ML-r2SCAN with HSE06 band edges gives a dysprosium self-interstitial (Dy_i) in Na3DySb2 in No. 164 (remark: further charges may be stable; 4f levels left out) an ε(+1/0) − Ev of 0.41 eV. ML-r2SCAN with HSE06 band edges gives scandium-site vanadium in KScP2O7 (potassium scandium diphosphate) in No. 14 (remark: further charges may be stable) an ε(+1/0) − Ev of 2.32 eV. ML-r2SCAN with HSE06 band edges predicts that oxygen-site iodine (I_O) in Ba2Zr3O8 in No. 12 (remark: further charges may be stable) has an ε(+1/0) − Ev of 4.58 eV. ML-r2SCAN with HSE06 band edges predicts that interstitial O in MgWO4·H2O in Pnma (remark: further charges may be stable) has an ε(+1/0) − Ev of 1.43 eV. ML-r2SCAN with HSE06 band edges predicts that a copper self-interstitial (Cu_i) in Li2CuO2 (lithium cuprate) in No. 71 (remark: further charges may be stable) has an ε(+1/0) − Ev of 2.56 eV. ML-r2SCAN with HSE06 band edges predicts that fluorine-site chlorine (Cl_F) in ordered Ga0.5Al0.5F3 in No. 148 (remark: further charges may be stable) has an ε(+1/0) − Ev of 2.21 eV. ML-r2SCAN with HSE06 band edges gives neodymium-site zirconium (Zr_Nd) in Na5Nd4Si4O16F in No. 82 (remark: further charges may be stable; 4f levels left out) an ε(+1/0) − Ev of 5.30 eV. ML-DD-RSH-CAM predicts that an aluminum antisite on the phosphorus site (Al_P) in Ba3Al2P4 in No. 15 (remark: further charges may be stable) has an ε(+1/0) − Ev of 0.70 eV. ML-hybrid DFT (HSE06) predicts that gallium-site silicon (Si_Ga) in GaAl2N3 in No. 8 (remark: further charges may be stable) has an ε(+1/0) − Ev of 4.68 eV. ML-hybrid DFT (HSE06) predicts that silicon-site phosphorus (P_Si) in SiSeS in No. 14 (remark: further charges may be stable) has an ε(+1/0) − Ev of 1.98 eV. ML-hybrid DFT (HSE06) gives F vacancy in Na2HfF6 in P-31m (remark: further charges may be stable) an ε(+1/0) − Ev of 7.69 eV. ML-r2SCAN with HSE06 band edges gives oxygen-site chlorine (Cl_O) in Sr6ZrO8 in No. 225 (remark: further charges may be stable) an ε(+1/0) − Ev of 4.85 eV. ML-r2SCAN+rVV10 with HSE06 band edges predicts that a beryllium antisite on the tellurium site (Be_Te) in Cd2BeTe3 in No. 169 (remark: further charges may be stable) has an ε(+1/0) − Ev of 0.87 eV. ML-r2SCAN with HSE06 band edges gives a phosphorus antisite on the bismuth site (P_Bi) in BiPO4 (bismuth phosphate) in No. 88 (remark: further charges may be stable) an ε(+1/0) − Ev of 1.41 eV. ML-r2SCAN+rVV10 with HSE06 band edges predicts that F on S's site in CaZn3S4 in Pmn21 (remark: further charges may be stable) has an ε(+1/0) − Ev of 2.87 eV. ML-DD-RSH-CAM gives interstitial Li in C2H8Li2N8O8 in C2/c (remark: further charges may be stable) an ε(+1/0) − Ev of 4.23 eV. ML-r2SCAN with HSE06 band edges gives an yttrium self-interstitial (Y_i) in YSc6Ga3O14 in No. 2 (remark: further charges may be stable) an ε(+1/0) − Ev of 3.15 eV. ML-r2SCAN with HSE06 band edges predicts that interstitial H in AlWO4 in C2/m (remark: further charges may be stable) has an ε(+1/0) − Ev of 1.73 eV. ML-hybrid DFT (HSE06) predicts that a germanium antisite on the zinc site (Ge_Zn) in Cu2ZnGeO4 in No. 121 (remark: further charges may be stable) has an ε(+1/0) − Ev of 0.94 eV. ML-r2SCAN with HSE06 band edges predicts that an yttrium self-interstitial (Y_i) in YSc3O6 in No. 206 (remark: further charges may be stable) has an ε(+1/0) − Ev of 5.00 eV. ML-hybrid DFT (HSE06) gives fluorine-site strontium (Sr_F) in BaPbF6 (barium hexafluoroplumbate) in No. 148 (remark: further charges may be stable) an ε(+1/0) − Ev of 4.13 eV. ML-r2SCAN+rVV10 with HSE06 band edges predicts that F on S's site in CsBiS2 in R-3m (remark: further charges may be stable) has an ε(+1/0) − Ev of 1.92 eV. ML-r2SCAN+rVV10 with HSE06 band edges gives a tellurium self-interstitial (Te_i) in sulvanite-type copper tantalum telluride (remark: further charges may be stable) an ε(+1/0) − Ev of 0.55 eV. ML-hybrid DFT (HSE06) gives a hydrogen interstitial (H_i) in Sr2V2O7 (strontium pyrovanadate) in No. 12 (remark: further charges may be stable) an ε(+1/0) − Ev of 3.18 eV.